MoSi₂(001) on top of BaZrN₂(001); ML-r2SCAN+rVV10 with HSE06 band edges (remark: this method failed a lab check); electron barrier 1.35 eV
PbI₂ monolayer supported on Nb₂CS₂; ML-r2SCAN+rVV10 with HSE06 band edges (remark: this method failed a lab check); electron barrier 1.57 eV
AgScSe₂(101̄0) on an AlInAs₂(100) [zincblende (110)] substrate; ML-r2SCAN+rVV10 (remark: this method failed a lab check); work of separation 1.05 J/m²
crystalline V3PtC4 on amorphous ZrO2; ML-DFT-r2SCAN (remark: a learned potential made the glass); unrelaxed work of separation 1.43 J/m²